Li14Mo2N2O11 (Cmcm, no. 63) by ML-r2SCAN meta-GGA -> hole effective mass 8 m_e
amorphous In81Si15Zn4 oxide by ML-r2SCAN+rVV10 (remark: a learned potential made the glass) -> modulus of elasticity 101 GPa
Cd0.375Mg0.625Te/In0.75Ga0.25Sb on CdTe(001) by ML-HSE06 + SOC (remark: this method failed a lab check) -> valence-band offset (Cd0.375Mg0.625Te minus In0.75Ga0.25Sb) -1.2 eV
AlSb/GaP0.125Sb0.875 on InP(001) by ML-HSE06 + SOC (remark: this method failed a lab check) -> valence-band offset (AlSb minus GaP0.125Sb0.875) -0.3 eV